compound  symmetry  case  theory  remark  result
Pm-3m RuAl(110) on R-3m BaSiF6(10-10)  -  -  ML-r2SCAN+rVV10 with HSE06 band edges  this method failed a lab check  electron barrier height 3.82 eV
CdFe(CO3)2  P-1  -  ML-r2SCAN+U and HSE06  -  total (electronic + ionic) dielectric constant 8.5
K2PdH6  Fm-3m  -  ML-r2SCAN  -  total (electronic + ionic) dielectric constant 5.29
Tb8Rh5N12 (terbium rhodium nitride)  C2/m  -  ML-r2SCAN  -  free-carrier plasma frequency 1.75 eV
(Li,Yb)Ox-inserted amorphous SiO2/HfO2 (inserted cations: 50% Li, 50% Yb)  -  -  ML-r2SCAN  a learned potential made the glass; this method failed a lab check; the HfO2 is largely crystalline  Vth change -0.653 V
Y4Zn3Si20  Pm-3n  (110) surface  ML-r2SCAN  -  electron work function 4.22 eV
amorphous Si24.8Sr12.8O62.4  -  -  an ML model of a learned potential  -  density (d) 3.09 g cm⁻³
interface between P0.9Ti0.1O1.55 and Si  -  -  ML-r2SCAN with hybrid band edges  a learned potential made the glass; this method failed a lab check  CBO (P0.9Ti0.1O1.55 relative to Si) 2.89 eV